Machine-learning estimates, not calculations

Formula, Symmetry, Case, Method, Result
β-Si3N4, -, "C on the Si site next to an extra, interstitial K atom", surrogate HSE06, fixed-charge binding energy (q = -3) 2.87 eV
3C-SiC, F-43m, Bi-on-C substitution paired with the Ni interstitial at nearest-neighbour distance, ML-predicted HSE06, binding energy (positive if they attract) (Bi_C(0) + Ni_i(0) → Bi_C–Ni_i(0)) 0.42 eV